1. Ti2Pd3 on Si(111), with segregated S: ML-DFT (r2SCAN) interface energy -0.3 J/m²
2. C7H4Sr2O2Te [P21]: ML-r2SCAN+rVV10 hole mass 2.1 m_e
3. Zn5Hf2Ta3Os10 [I4/mmm]: ML-DFT (r2SCAN) bulk modulus 263 GPa
4. rhombohedral InSe (0001) on a Cu (111) substrate, fit 2: ML-r2SCAN+rVV10 (remark: this method failed a lab check) work of separation 0.9 J/m²
5. Tm<sub>2</sub>AlS [Cmcm], (010) slab: ML-DFT (r2SCAN) work function 2.9 eV
6. Sr7La14Mn2Ni22Sb29 [P63mc]: ML-DFT (r2SCAN) plasma frequency 1.6 eV
7. ordered Ca<sub>0.25</sub>Sr<sub>0.75</sub>MnO<sub>3</sub> [P-3m1]: ML-HSE06, on the structure from r2SCAN+U electronic permittivity 6.6
8. Zr<sub>4</sub>MnZn<sub>3</sub> [P4/mmm]: ML-hybrid DFT (HSE06) estimated band gap 0.0 eV
9. RbSbS3 [Pnma], Rb migration by the vacancy mechanism, charge: 3, path: the easiest: ML-r2SCAN+rVV10 on a learned potential's paths migration barrier 0.6 eV
10. IrHf<sub>3</sub>N<sub>4</sub> [Pm-3m]: ML-DFT (r2SCAN) shear modulus 120 GPa
11. NaCa<sub>2</sub>Se [R-3m], (10-11) slab: ML-DFT (r2SCAN) work function 2.7 eV
12. Cs2NbF6 [C2/m]: ML-DFT (r2SCAN) bulk modulus 22 GPa
13. CuBSe<sub>2</sub> (110)/HoN (100): ML-r2SCAN+rVV10 with HSE06 band edges (remark: 4f levels left out) valence offset (film less substrate) -0.9 eV
14. PtZn on amorphous Al2O3: ML-DFT (r2SCAN) (remark: a learned potential made the glass) unrelaxed work of separation 1.3 J/m²
15. Te (tellurium) [P6<sub>3</sub>/mmc], dilute limit of Al doping: ML-r2SCAN+rVV10 heat of solution from its element -0.7 eV
16. N3Rh2Cu2CdSb4 [Pm]: ML-r2SCAN+rVV10 formation energy -0.1 eV per atom
17. EuCoAsF [P4/nmm]: ML-DFT (r2SCAN) (remark: without LO-TO splitting) highest zone-center phonon frequency 302 cm⁻¹
18. BaHfCl<sub>6</sub> [P-31c]: ML-hybrid DFT (HSE06) estimated band gap 5.6 eV
19. ZnAs<sub>2</sub>Te<sub>4</sub> [R-3m]: ML-r2SCAN and r2SCAN+rVV10 electronic permittivity 29
20. AcOCl (001)/InGa<sub>3</sub>N<sub>4</sub> (010) [wurtzite (11-20)]: ML-r2SCAN+rVV10 with HSE06 band edges valence offset (film less substrate) -2.0 eV
21. GdMg<sub>2</sub>O<sub>4</sub> [C2/c]: ML-DFT (r2SCAN) (remark: without LO-TO splitting) highest zone-center phonon frequency 695 cm⁻¹
22. Pt (111) on top of B-terminated MgB<sub>2</sub> (10−14): ML-r2SCAN+rVV10 (remark: this method failed a lab check) work of separation 3.6 J/m²
23. Zr2Sn [P42/mnm], (111) surface: ML-DFT (r2SCAN) surface energy 1.6 J/m²
24. Al<sub>3</sub>PSe<sub>3</sub> [Cmc2<sub>1</sub>], Al_Se + Se_Al antisite pair, charge: 0: ML-DFT (r2SCAN) energy to exchange two nearby atoms 5.7 eV